Estimates, from a fitted model

Columns: ML-estimated band gap [eV]; ML-estimated thermal conductivity [W/(m K)]; ML-estimated Young's modulus E [GPa]
Zn0.1Hg0.9Se: 0.51, 0.83, 41
Mg11Zn4Cu3S6F24: 3.48, 2.50, 120
KHg2F5: 3.91, 0.95, 36
Nd0.05Pr0.95VO4: 3.32, 5.6, 110
SmCuSnTe3: 0.53, 0.80, 53
K3Si6B2N11: 5.47, 8.8, 250
Cd0.99Fe0.01O: 2.43, 7.0, 130
CsI0.75Br0.25: 6.06, 0.81, 18